Estimates, from a fitted model

# ML-estimated formation enthalpy [eV per atom]; ML-estimated volume per atom [Å³]; ML-estimated volume modulus [gigapascals]
Sn2Bi2Se5 is -0.41, 27.7, 44.2
Co2TeGe (#225) is -0.15, 15.14, 115
Pd3Pt is -0.03, 14.79, 219
NbAl0.84Cu1.16 is -0.28, 14.65, 164
I4/mmm H2Sn is 0.20, 16.14, 12.9
Li2NiTe3O9 is -1.47, 12.24, 67
La0.37Nd0.63 is -0.05, 35.2, 30.8
Sr4P3 is -1.25, 28.4, 45.8